Machine-learning estimates, not calculations

crystal	space group	system	functional	remark	result
monoclinic HfO2	P21/c	N on O's site next to interstitial Co	ML-HSE06	shallow levels aren't counted	(7+/6+) charge transition level above the VBM 0.44 eV
alpha-CaF₂	-	Cl_F–Caᵢ pair	ML-HSE06	shallow levels aren't counted	(3+/2+) charge transition level below the CBM 8.52 eV
wurtzite BeO	P6₃mc, no. 186	Hf_Be–Zr_Be pair	ML-HSE06	-	Eb for (Hf_Be–Zr_Be)²⁺ from Hf_Be²⁺ + Zr_Be⁰ (positive means attraction) 1.2 eV
β-Ga₂O₃	-	chromium interstitial migration, q=0	ML-HSE06	-	migration barrier 0.35 eV
wurtzite ZnO	-	molybdenum interstitial migration, q=+3	ML-estimated r2SCAN	-	migration barrier 1.21 eV
4H-SiC	-	Ga_Si–Niᵢ pair	ML-estimated HSE06	-	Eb for EF at the CBM (positive means attraction) 0.08 eV
beta-Si₃N₄	-	In_Si–P_N pair	surrogate HSE06	shallow levels aren't counted	(0/-) charge transition level above the VBM 2.01 eV
ordered Hf₀.₅Zr₀.₅O₂	Pc, no. 7	Lu_Zr–Y_Zr pair, alloy with ordered site occupancy	ML-predicted HSE06	-	Eb for (Lu_Zr–Y_Zr)⁰ from Lu_Zr⁰ + Y_Zr⁰ (positive means attraction) 0.74 eV
wurtzite GaN	-	manganese interstitial migration, q=+4	surrogate r2SCAN	-	migration barrier 1.9 eV
CuAu-type In₀.₅Ga₀.₅As	-	Nb_Ga–S_As pair, alloy with ordered site occupancy	ML-estimated HSE06	-	Eb for (Nb_Ga–S_As)⁺ from Nb_Ga⁰ + S_As⁺ (positive means attraction) 0.32 eV
hexagonal La₂O₃	-	C_La–Si_La pair	estimated HSE06	-	Eb for (C_La–Si_La)²⁻ from C_La³⁻ + Si_La⁺ (positive means attraction) 1.11 eV
diamond cubic Si	Fd-3m	interstitial Cu next to interstitial Ni	estimated HSE06	shallow levels aren't counted	(+/0) charge transition level above the VBM 0.97 eV
rutile SnO₂	-	niobium interstitial migration, q=+3	estimated r2SCAN	-	migration barrier 1.55 eV
WC-type TaN	-	V_N-mediated Co_N diffusion	ML-r2SCAN	-	migration barrier 4.85 eV
monoclinic ZrO₂	-	Cl_O–Cuᵢ pair	ML-estimated HSE06	-	Eb for EF at midgap (positive means attraction) 0.2 eV
2H-MoS₂	-	Nb_Mo–Y_Mo pair	estimated HSE06	-	Eb for (Nb_Mo–Y_Mo)³⁻ from Nb_Mo⁻ + Y_Mo²⁻ (positive means attraction) -0.87 eV
2H-WSe₂	-	Re_W–Re_W pair	ML-predicted HSE06	-	Eb for neutral defects (positive means attraction) 0.47 eV
zinc-blende Si₀.₅Ge₀.₅	-	C_Ge–Oᵢ pair, alloy with ordered site occupancy	ML-HSE06	-	Eb for (C_Ge–Oᵢ)⁰ from C_Ge⁰ + Oᵢ⁰ (positive means attraction) 0.65 eV
α-Al₂O₃	-	Li_Al–V_O pair	ML-HSE06	-	Eb for (Li_Al–V_O)²⁺ from Li_Al⁰ + V_O²⁺ (positive means attraction) 1.29 eV
zinc-blende GaAs	F-43m, no. 216	O_As–W_Ga pair	estimated HSE06	shallow levels aren't counted	(2+/+) charge transition level above the VBM 0.69 eV
wurtzite AlN	P63mc	Na on Al's site next to P on N's site	ML-predicted HSE06	-	Eb for (Na_Al–P_N)⁰ from Na_Al⁰ + P_N⁰ (positive means attraction) 2.06 eV
zinc-blende GaSb	-	In_Ga–Naᵢ pair	ML-predicted HSE06	-	Eb for EF at the CBM (positive means attraction) 0.04 eV
HfSiO4	I41/amd	C on Si's site next to Ti on Hf's site	ML-predicted HSE06	shallow levels aren't counted	(+/0) charge transition level above the VBM 0.88 eV
InGaZnO4 (IGZO)	No. 10	Sr on the In site complexed with B on the Zn site, atomically ordered alloy	ML-HSE06	-	Eb for (B_Zn–Sr_In)⁺ from B_Zn⁺ + Sr_In⁰ (positive means attraction) 0.58 eV